Machine-learning estimates, not calculations

Calculations on a film of P6_3/mmc Ti (10-11) on Fm-3m ScS (100) with ML-estimated r2SCAN+rVV10 yield an interfacial work of separation of 2.12 J/m^2.

With ML-estimated r2SCAN+rVV10, we obtain for Pnma MoO3(100) on I222 Ag2BaSnS4(100) an interfacial work of separation of 0.32 J/m^2.